Predictions of a model fitted to DFT for real and hypothetical materials:

## Ni3 Ta1 Zn2 (P4/mmm)
ML-r2SCAN results
reflectivity for light of wavelength 450 nm: 46 %

## Ir1 Pd2 Sn8 (C2/m)
ML-r2SCAN results
reflectivity for light of wavelength 450 nm: 63 %